Estimated by a model fitted to DFT

[ML-estimated r²SCAN+rVV10] P4/mmm PdHg(101) on R-3m KHoS2(10-14) (remark: this method failed a lab check: work of separation): ideal work of separation = 0.82 J/m2
[ML-estimated r²SCAN+rVV10] film of RuO₂ (110) on TaNi₂ (112): ideal work of separation = 4.78 J/m2
[ML-estimated r²SCAN+rVV10] film of Co₂MnSi (110) on Ca₂AsI (10-11) (remark: this method failed a lab check: work of separation): ideal work of separation = 0.92 J/m2
[ML-estimated r²SCAN+rVV10] Pm-3m ThTe(110) on I4/m Hf5Te4(110): ideal work of separation = 1.32 J/m2
[ML-estimated r²SCAN+rVV10] film of PdGe (011) on InN (10-10) (remark: this method failed a lab check: work of separation): ideal work of separation = 2.43 J/m2
[ML-estimated r²SCAN+rVV10] K (110)/BeO (11−20) (wurtzite type) (remark: this method failed a lab check: a work of adhesion's change between two substrates): ideal work of separation = 0.4 J/m2
[ML-estimated r²SCAN+rVV10] Sr(111) on ZrC(110) (rock salt structure) (remark: this method has passed no lab check, and failed one on pairs that react): ideal work of separation = 2.39 J/m2
[ML-estimated r²SCAN+rVV10] film of Pt₆Si₅ (001) on Li₂Se (111) (remark: this method failed a lab check: work of separation): ideal work of separation = 0.84 J/m2
[ML-estimated r²SCAN+rVV10] film of CoSn (0001) on Ti₈C₅ (01-12): ideal work of separation = 3.57 J/m2
[ML-estimated r²SCAN+rVV10] P4/mmm CoPt(001) on I-42m Cu2HgGeS4(001) (remark: this method failed a lab check: work of separation): ideal work of separation = 2.79 J/m2
[ML-estimated r²SCAN+rVV10] Fm-3m Co2MnGa(110) on Pm-3m MgAu(111): ideal work of separation = 2.47 J/m2
[ML-estimated r²SCAN+rVV10] film of Tl₂PtCl₆ (110) on Pb₂ZrTiO₆ (100) [perovskite (110)]: ideal work of separation = 0.38 J/m2
[ML-estimated r²SCAN+rVV10] film of Pb₃O₄ (110) on ZnTe (110): ideal work of separation = 0.32 J/m2
[ML-estimated r²SCAN+rVV10] film of TaIrTe₄ (001) on Ir (110): ideal work of separation = 1.88 J/m2
[ML-estimated r²SCAN+rVV10] film of Ru₇B₃ (0001) on fcc Co (110): ideal work of separation = 4.46 J/m2
[ML-estimated r²SCAN+rVV10] film of monoclinic MoO₂ (100) on TiAl₃ (101): ideal work of separation = 2.74 J/m2
[ML-estimated r²SCAN+rVV10] film of Pt₂Ge₃ (201) on K₂PdCl₄ (201) (remark: this method failed a lab check: work of separation): ideal work of separation = 0.52 J/m2
[ML-estimated r²SCAN+rVV10] Zn (0001)/HfSiO₄ (101) (zircon type) (remark: this method failed a lab check: a work of adhesion's change between two substrates): ideal work of separation = 0.88 J/m2
[ML-estimated r²SCAN+rVV10] film of V₃Sb (100) on Ca₃PN (110) (remark: this method failed a lab check: work of separation): ideal work of separation = 2.09 J/m2
[ML-estimated r²SCAN+rVV10] film of V₂AlC (0001) on LaPb₃ (111): ideal work of separation = 2.92 J/m2
[ML-estimated r²SCAN+rVV10] Fm-3m Th(110) on Fd-3m LiZn(100): ideal work of separation = 1.71 J/m2
[ML-estimated r²SCAN+rVV10] film of BaS (100) on Xe (110): ideal work of separation = 0.11 J/m2
[ML-estimated r²SCAN+rVV10] film of AlTi₄N₃ (0001) on Ru₂B₃ (10-11): ideal work of separation = 5.86 J/m2
[ML-estimated r²SCAN+rVV10] R3m NiS(11-20) on Fm-3m Pb(100): ideal work of separation = 1.03 J/m2